formula	symmetry	case	theory	remark	midgap formation energy [eV]
monoclinic Mg6SeS5	C2/m, #12	Ru_Mg defect, Δμ at the growth limit of lowest defect ΔH_f	ML-r²SCAN with HSE06 band edges	further charges may be stable	1.28